Output of a DFT surrogate for possibly hypothetical materials (not first-principles results):

ML-r2SCAN run on YOsIr in Imma finished: predicted band gap = 0.00 eV
ML-r2SCAN+rVV10 run on NaRuO(PO4) in Pnma, no. 62 finished: predicted band gap = 0.57 eV
ML-r2SCAN run on NaLiSn3O7 in Fmmm, no. 69 finished: predicted band gap = 2.45 eV
ML-r2SCAN run on Re8Ge in I4/mmm, no. 139 finished: predicted band gap = 0.00 eV
ML-r2SCAN+rVV10 run on AcHgIn in P63mc, no. 186 finished: predicted band gap = 0.00 eV
ML-r2SCAN+rVV10 run on BaMgBi14As2Au in P4/nmm finished: predicted band gap = 0.00 eV
ML-r2SCAN run on CaGa12O19 in P63/mmc, no. 194 finished: predicted band gap = 2.90 eV
ML-r2SCAN+rVV10 run on Ba4Co2Sn6Te3Br7 in I4/mmm, no. 139 finished: predicted band gap = 0.00 eV